## AuBi2O6Zn (Cmmm, #65), (010) facet
ML-r2SCAN results
surface energy per unit area: 0.43 J/m²

## BeCdS2 (Pna21, #33)
ML-r2SCAN results
hole effective mass: 1.11 mₑ

## As46Ge13S41 glass
an ML model of a learned potential results
density ρ: 3.44 g/cc

## Y0.7Dy0.3O1.5 in contact with 4H-SiC
ML-r2SCAN with hybrid band edges results
remark: a learned potential made the glass; this method failed a lab check; 4f levels left out
electron tunneling barrier: -0.17 eV

## CoCr4Mg2O16 (P-4m2, #115)
ML-r2SCAN+rVV10 results
estimated energy band gap: 0.86 eV

## Ba3Os on HfO2
ML-r2SCAN results
remark: a learned potential made the glass
unrelaxed W_sep: 2.32 J/m²

## Zn (Fm-3m), Zn migration by the vacancy mechanism, path: the easiest
ML-r2SCAN on a learned potential's paths results
E_m: 0.24 eV

## Ru(0001) on a Ti-terminated Ti5Si3(10−11) substrate
ML-r2SCAN+rVV10 results
remark: this method failed a lab check
reversible work per unit area to separate the interface into two free surfaces: 4.70 J/m²

## AgAu5Zn4 (P4/mmm, #123)
ML-r2SCAN results
compression modulus: 132 GPa

## AlCLi (Pnma, #62), (011) facet, from the bulk band edges
ML-HSE06 results
VBM depth below vacuum: 3.25 eV

## Ba(110) on IrO2(101) (rutile structure)
ML-r2SCAN+rVV10 results
remark: this method failed a lab check
reversible work per unit area to separate the interface into two free surfaces: 3.28 J/m²

## norsethite barium magnesium carbonate (R-3c, #167), Co_{Ba}, growth conditions most conducive to defect formation
ML-r2SCAN with HSE06 band edges results
remark: further charges may be stable
ΔH_f (E_F = E_VBM + E_g/2): 1.67 eV

## ScAl3/c-BN(110) Schottky contact
ML-r2SCAN with HSE06 band edges results
remark: this method failed a lab check
electron Schottky barrier: 2.67 eV

## YAu2AlSi (P4/nmm)
ML-r2SCAN results
compression modulus: 121 GPa

## Cd2B9N9 (R-3)
ML-r2SCAN results
compression modulus: 93 GPa

## ZrNi2Ga/Si(111) Schottky contact, with interfacial Ga
ML-r2SCAN with HSE06 band edges results
remark: this method failed a lab check
electron Schottky barrier: 0.43 eV

## Na2MnF8 (Pnma)
ML-r2SCAN results
rigidity modulus: 12.8 GPa

## LaZn2NbN4 (Pmn21), N vacancy, in the growth that favours it most
ML-r2SCAN with HSE06 band edges results
remark: further charges may be stable
ΔH_f (E_F = E_VBM + E_g/2): 1.30 eV

## 2H ε-gallium selenide, F_{Se}
ML-r2SCAN+rVV10 with HSE06 band edges results
remark: further charges may be stable
transition level ε(+/0) measured from the VBM: 0.73 eV

## ZnCdSe (Zn fraction 0.4375)/ZnMgTe (Zn fraction 0.4375) heterojunction, pseudomorphic on CdSe0.1875Te0.8125(001)
ML-HSE06+SOC results
remark: this method failed a lab check
conduction band offset (Zn0.4375Mg0.5625Te relative to Zn0.4375Cd0.5625Se): 1.31 eV

## Mo3O20SrZn10 (I-42d, #122), (001) facet, from the bulk band edges
ML-r2SCAN+rVV10 results
VBM depth below vacuum: 6.60 eV

## RhF3(01-12) grown on Si(100)
ML-r2SCAN+rVV10 with HSE06 band edges results
valence band offset (RhF3 relative to Si): -1.42 eV

## 44Ta2O5-43Al2O3-13Sc2O3 glass (mol%)
an ML model of a learned potential results
density ρ: 5.46 g/cc

## CoO2Sr (Pnma, #62), (101) facet
ML-r2SCAN results
VBM depth below vacuum: 2.82 eV